ML-hybrid DFT (HSE06) predicts that the (001) facet of Ga2O4Sr [Cccm] (from the bulk band edges) has a valence band maximum below the vacuum level of 6.53 eV.
ML-DFT (r2SCAN) predicts that CuPt [Amm2] has a bulk elastic modulus of 215 GPa.
ML-DFT (r2SCAN) gives a neutral O vacancy (VO) in Ag3O2Zn [Pc] (μ_O at the O-rich limit) an energy of formation of 1.66 eV.
ML-DFT (r2SCAN) predicts that HfOs on GaN(000-1) has a specific interface energy γi of 1.76 J/m2.